Surrogate-model predictions

ML-estimated r2SCAN+rVV10 gives a hexagonal cobalt (10-11)/CsCl-type TiRe (100) stack a work of separation (WoS) of 4.83 J m-2.

ML-estimated r2SCAN+rVV10 gives Pbcn Mo2C(101) on Pm-3n Nb3Pt(111) a work of separation (WoS) of 5.23 J m-2.

ML-estimated r2SCAN+rVV10 predicts that a β-ZrMo2O8 (20-1)/wurtz-stannite Cu2MgSiSe4 (010) stack has a work of separation (WoS) of 0.62 J m-2.

ML-estimated r2SCAN+rVV10 gives a trigonal Ti6O (10-10)/MAX-phase V2GaC (0001) stack a work of separation (WoS) of 4.25 J m-2.

ML-estimated r2SCAN+rVV10 predicts that Cmcm ZrTe5(010) on P6/mmm BaAg5(10-10) has a work of separation (WoS) of 1.15 J m-2.

ML-estimated r2SCAN+rVV10 predicts that a tetragonal ditantalum silicide (112)/bcc chromium (110) stack has a work of separation (WoS) of 3.85 J m-2.

ML-estimated r2SCAN+rVV10 gives a tetragonal tin (100)/hexagonal LaGa2 (10-12) stack a work of separation (WoS) of 1.8 J m-2.

ML-estimated r2SCAN+rVV10 gives a spinel zinc chromite (100)/cubic cobalt(II) oxide (100) stack a work of separation (WoS) of 1.49 J m-2.

ML-estimated r2SCAN+rVV10 predicts that P6/mmm YCu5(10-10) on I4/mcm Hf2Si(101) has a work of separation (WoS) of 3.34 J m-2.

ML-estimated r2SCAN+rVV10 gives a hexagonal dysprosium (0001)/cubic TiRu (100) stack a work of separation (WoS) of 4.03 J m-2.

ML-estimated r2SCAN+rVV10 gives a tetragonal Mo3B2 (201)/orthorhombic lanthanum lutetium oxide (001) stack (remark: this method failed a lab check: work of separation) a work of separation (WoS) of 2.19 J m-2.

ML-estimated r2SCAN+rVV10 predicts that C2/m MnPS3(001) on I4/m CsAgO(100) has a work of separation (WoS) of 0.22 J m-2.

ML-estimated r2SCAN+rVV10 predicts that a tetragonal barium calcium tungstate (110)/cubic indium phosphide (100) stack has a work of separation (WoS) of 1.29 J m-2.

ML-estimated r2SCAN+rVV10 predicts that a tetragonal Nb4N5 (001)/matlockite-type barium hydride bromide (001) stack (remark: this method failed a lab check: work of separation) has a work of separation (WoS) of 0.51 J m-2.

ML-estimated r2SCAN+rVV10 predicts that a trigonal IrGe4 (10-11)/cubic cesium chloride (110) stack (remark: this method failed a lab check: work of separation) has a work of separation (WoS) of 0.37 J m-2.

ML-estimated r2SCAN+rVV10 predicts that a hexagonal titanium diboride (0001)/orthorhombic SrCaGe (001) stack (remark: this method failed a lab check: work of separation) has a work of separation (WoS) of 2.18 J m-2.

ML-estimated r2SCAN+rVV10 predicts that Fm-3m YB12(111) on Pm-3m ThTe(111) has a work of separation (WoS) of 4.03 J m-2.

ML-estimated r2SCAN+rVV10 gives a hexagonal vanadium phosphide (10-10)/tetragonal scandium vanadate (110) stack (remark: this method failed a lab check: work of separation) a work of separation (WoS) of 0.97 J m-2.

ML-estimated r2SCAN+rVV10 predicts that potassium (110)/hafnium silicate (101) (remark: this method failed a lab check: a work of adhesion's change between two substrates) has an interfacial cleavage energy of 0.92 J m-2.

ML-estimated r2SCAN+rVV10 predicts that a tetragonal strontium disulfide (112)/hexagonal indium nitride (10-10) stack has a work of separation (WoS) of 1.66 J m-2.

ML-estimated r2SCAN+rVV10 gives a tetragonal nickel fluoride (100)/cubic calcium sulfide (100) stack a work of separation (WoS) of 0.52 J m-2.

ML-estimated r2SCAN+rVV10 predicts that an orthorhombic SrSn (001)/hexagonal zirconium (10-11) stack has a work of separation (WoS) of 1.92 J m-2.

ML-estimated r2SCAN+rVV10 predicts that P42/mnm MoO2(001) on Fm-3m Rb2Se(111) (remark: this method failed a lab check: work of separation) has a work of separation (WoS) of 0.62 J m-2.

ML-estimated r2SCAN+rVV10 predicts that P42/mnm MoO2(101) on R-3 NaBiO3(0001) (remark: this method failed a lab check: work of separation) has a work of separation (WoS) of 2.48 J m-2.

ML-estimated r2SCAN+rVV10 gives a cubic AuZn (100)/rhombohedral Ga3PO7 (11-20) stack (remark: this method failed a lab check: work of separation) a work of separation (WoS) of 2.4 J m-2.

ML-estimated r2SCAN+rVV10 predicts that a D0a Cu3Al (021)/cubic niobium monoxide (100) stack has a work of separation (WoS) of 3.24 J m-2.

ML-estimated r2SCAN+rVV10 predicts that palladium (001)/Al-terminated aluminum diboride (0001) (remark: this method has passed no lab check, and failed one on pairs that react) has an interfacial cleavage energy of 5.36 J m-2.

ML-estimated r2SCAN+rVV10 predicts that Pm-3m PdCu3(100) on Fm-3m ScSe(100) has a work of separation (WoS) of 1.99 J m-2.

ML-estimated r2SCAN+rVV10 gives a cubic LuRh2 (110)/trigonal dititanium oxide (0001) stack a work of separation (WoS) of 5.29 J m-2.

ML-estimated r2SCAN+rVV10 predicts that a MgCu2-type ScNi2 (111)/face-centered cubic platinum (110) stack has a work of separation (WoS) of 5.55 J m-2.

ML-estimated r2SCAN+rVV10 predicts that Pm-3m HoTl(111) on Fm-3m CoSi2(111) has a work of separation (WoS) of 2.59 J m-2.

ML-estimated r2SCAN+rVV10 predicts that a D0a Cu3Al (100)/face-centered cubic thorium (111) stack has a work of separation (WoS) of 2.81 J m-2.